A fitted model's guesses for materials that may not exist (not simulated directly)

Compound	Space group	System	Method	Surface energy [J m⁻²]
(2-10)-oriented triclinic Al8Cu4Li4Te15Se surface	P1, #1	-	ML-r²SCAN	0.39
(20-21)-oriented hexagonal silicon monoselenide surface	P-6m2, #187	-	ML-r2SCAN+rVV10	0.30
Y9Bi5O5	P4/n	(001) surface	ML-r2SCAN+rVV10	0.75
Ti2Zn3Al3	Pmmm	(031) surface	ML-r²SCAN	1.84
(001)-oriented tetragonal CuWTi surface	I4mm, #107	-	ML-r²SCAN	2.20
(100)-oriented monoclinic Pd2NiAs4 surface	C2/m, #12	-	ML-r²SCAN	0.71
(221)-oriented tetragonal Cd4Pd2Sr surface	P42/mnm, #136	-	ML-r2SCAN+rVV10	1.04
POV9	P21/c	(011) surface	ML-r2SCAN+rVV10	2.82